We used a machine-learned model to estimate what the named method would give for every value below; these are not calculations or measurements. Some random noise has been added.

Result for Mg at the Si position paired with Hf at the Ge position (Mg_Si–Hf_Ge) in zinc-blende SiGe (an ordered alloy), estimated HSE06 hybrid DFT level, binding energy Eb (neutral pair from neutral constituents, positive if bound): 1.5 eV.
We report the estimated HSE06 hybrid DFT pair binding energy for neutral pair from neutral constituents (energy cost of separating the pair) for substitutional Na paired with the Pd interstitial in Si as 2.7 eV.
The estimated HSE06 hybrid DFT result for the binding energy (positive if they attract) (between neutral defects) of the Mg–vacancy pair in Si is about 2.83 eV.
With exchange and correlation described by estimated HSE06 hybrid DFT, the incremental interstitial binding energy for a single scandium interstitial held at the vacancy-dopant cluster SV in silicon-I (remark: all defects neutral) is 3.42 eV.
